These calculated values have been blurred a little, so none is exact

approximate DFT (r2SCAN) predicts that diffusion of interstitial B in rhombohedral lanthanum aluminium oxide (triply positive) has a migration energy for two-dimensional diffusion in the (0 0 1) plane of 2.16 eV.